F16Fe2MgNi5 in R3m was studied in ML-r2SCAN+U shifted to the HSE06 gap, where its predicted onset above band gap equals 1.322 eV.
Within ML-r2SCAN shifted to the HSE06 gap, Ba7Pd(GaO3)6 in R-3m is found to have a predicted onset above band gap of 0.079 eV.
BeCaF10Sc2 in I4/mmm was studied in ML-r2SCAN shifted to the HSE06 gap, where its predicted onset above band gap equals 0.114 eV.
AgEuF4 in I41/a was studied in ML-r2SCAN shifted to the HSE06 gap, where its predicted onset above band gap equals 0.000 eV.